Machine-learning estimates for known or invented materials (not simulated directly).

With an ML model of a dielectric-dependent hybrid with spin–orbit coupling, we obtain for β-In0.5Ga1.5O3/β-Al1.25In0.25Ga0.5O3 on β-Ga2O3(010) (remark: this method failed a lab check) a valence band offset ΔE_v (positive if lower in β-Al1.25In0.25Ga0.5O3) of 0.17 eV.

Calculations on the SrSn0.5Ti0.5O3/SrTiO3 heterojunction, strained to SrHf0.25Ti0.75O3 (001) with an ML model of a dielectric-dependent hybrid with spin–orbit coupling (remark: this method failed a lab check) yield a valence band offset ΔE_v (positive if lower in SrTiO3) of -0.68 eV.

Calculations on the NaNbO3/LaAl0.75In0.25O3 heterojunction, strained to KTaO3 (001) with an ML model of a dielectric-dependent hybrid with spin–orbit coupling (remark: this method failed a lab check) yield a valence band offset ΔE_v (positive if lower in LaAl0.75In0.25O3) of 0.14 eV.

With an ML model of a dielectric-dependent hybrid with spin–orbit coupling, we obtain for the K0.5Ag0.5NbO3/NaTaO3 heterojunction, strained to LaAlO3 (001) (remark: this method failed a lab check) a valence band offset ΔE_v (positive if lower in NaTaO3) of 1.15 eV.

Calculations on the LaAlO3/KNbO3 heterojunction, strained to SrTiO3 (001) with an ML model of a dielectric-dependent hybrid with spin–orbit coupling (remark: this method failed a lab check) yield a valence band offset ΔE_v (positive if lower in KNbO3) of 0.04 eV.

Calculations on the Sr0.5Ca0.5HfO3/KNbO3 heterojunction, strained to BaSnO3 (001) with an ML model of a dielectric-dependent hybrid with spin–orbit coupling (remark: this method failed a lab check) yield a valence band offset ΔE_v (positive if lower in KNbO3) of -0.68 eV.

With an ML model of a dielectric-dependent hybrid with spin–orbit coupling, we obtain for LaScO3/PbTiO3 on LSAT(001) (remark: this method failed a lab check) a valence band offset ΔE_v (positive if lower in PbTiO3) of -1.10 eV.

With an ML model of a dielectric-dependent hybrid with spin–orbit coupling, we obtain for the BaTiO3/PbTiO3 heterojunction, strained to LaGaO3 (001) (remark: this method failed a lab check) a valence band offset ΔE_v (positive if lower in PbTiO3) of -0.92 eV.